At the ML-r2SCAN+rVV10 with HSE06 band edges level, selenium-site fluorine (F$_{Se}$) in Nb$_{2}$Se$_{9}$ in P$\bar{1}$, no. 2 (remark: further charges may be stable) shows a transition level above valence band (+1/0) of 0.17 eV.
At the ML-HSE level, gallium-site silicon (Si$_{Ga}$) in Bi$_{3}$Ga$_{5}$O$_{12}$ in Ia$\bar{3}$d, no. 230 (remark: further charges may be stable) shows a transition level above valence band (+1/0) of 3.99 eV.
At the ML-HSE level, magnesium-site aluminum (Al$_{Mg}$) in MgSe$_{2}$Zn in P$\bar{4}$m2, no. 115 (remark: further charges may be stable) shows a transition level above valence band (+1/0) of 2.94 eV.
According to ML-r2SCAN+rVV10 with HSE06 band edges, Ge on S's site in Ba2P2S6 in P21/c (remark: further charges may be stable) has a transition level above valence band (+1/0) of 1.48 eV.
According to ML-r2SCAN with HSE06 band edges, carbon-site nitrogen (N$_{C}$) in C$_{2}$Ca in I4/mmm, no. 139 (remark: further charges may be stable) has a transition level above valence band (+1/0) of 2.65 eV.
According to ML-HSE, magnesium-site zinc (Zn$_{Mg}$) in MgO$_{2}$Ra in Cmcm, no. 63 (remark: further charges may be stable) has a transition level above valence band (+1/0) of 0.59 eV.
According to ML-HSE, silver-site strontium (Sr$_{Ag}$) in AgSe$_{2}$Y in P2$_{1}$2$_{1}$2$_{1}$, no. 19 (remark: further charges may be stable) has a transition level above valence band (+1/0) of 2.02 eV.
At the ML-HSE level, zinc-site vanadium in CN$_{2}$Zn in I$\bar{4}$2d, no. 122 (remark: further charges may be stable) shows a transition level above valence band (+1/0) of 2.62 eV.